Estimated by a model fitted to DFT

{"formula": "cubic boron arsenide", "sg": "F-43m", "case": "N_As-Li_i", "xc": "surrogate HSE06", "E_b for N_As (q = -1) + Li_i (q = +1) + e⁻ ⇌ (N_As–Li_i) (q = -1) (isolated defects minus complex) [eV]": 1.06}
{"formula": "α-quartz silica", "case": "C_Si-Na_Si", "xc": "surrogate HSE06", "E_b for Fermi energy at mid-gap (isolated defects minus complex) [eV]": 1.46}
{"formula": "quartz-type germania", "case": "I_O-W_Ge", "xc": "ML-HSE06", "E_b for I_O (q = +1) + W_Ge (q = +2) ⇌ (I_O–W_Ge) (q = +3) (isolated defects minus complex) [eV]": -1.1}
{"formula": "HZO", "sg": "Pc", "case": "Sc_Zr-K_i, chemically ordered alloy", "xc": "estimated HSE06", "E_b for Sc_Zr (q = -1) + K_i (q = -1) ⇌ (Sc_Zr–K_i) (q = -2) (isolated defects minus complex) [eV]": 0.13}
{"formula": "gallium phosphide", "case": "Cl_P-Li_i", "xc": "estimated HSE06", "E_b for Cl_P (q = 0) + Li_i (q = +1) ⇌ (Cl_P–Li_i) (q = +1) (isolated defects minus complex) [eV]": 0.26}
{"formula": "θ-Al2O3", "sg": "C2/m", "case": "Cu on Al's site next to Ga on Al's site", "xc": "ML-estimated HSE06", "E_b for Cu_Al (q = +1) + Ga_Al (q = 0) ⇌ (Cu_Al–Ga_Al) (q = +1) (isolated defects minus complex) [eV]": -0.01}
{"formula": "rutile SnO2", "sg": "P42/mnm", "case": "C on O's site next to Mg on Sn's site", "xc": "ML-predicted HSE06", "E_b for neutral defects (isolated defects minus complex) [eV]": 5.79}
{"formula": "wurtzite AlN", "sg": "P63mc", "case": "Cd on Al's site next to Zr on Al's site", "xc": "ML-estimated HSE06", "E_b for Fermi energy at the valence band edge (isolated defects minus complex) [eV]": -0.03}
{"formula": "gallium arsenide", "case": "F_As-N_As", "xc": "ML-predicted HSE06", "E_b for F_As (q = 0) + N_As (q = 0) ⇌ (F_As–N_As) (q = 0) (isolated defects minus complex) [eV]": 0.5}
{"formula": "monoclinic hafnia", "sg": "P21/c", "case": "Br_O-Hf_i", "xc": "estimated HSE06", "E_b for neutral defects (isolated defects minus complex) [eV]": 0.81}
{"formula": "aluminum arsenide", "case": "Sr_Al-H_i", "xc": "surrogate HSE06", "E_b for Sr_Al (q = -1) + H_i (q = -1) ⇌ (Sr_Al–H_i) (q = -2) (isolated defects minus complex) [eV]": -0.23}
{"formula": "tetragonal STO", "case": "Hf_Ti-H_i", "xc": "surrogate HSE06", "E_b for neutral defects (isolated defects minus complex) [eV]": -0.16}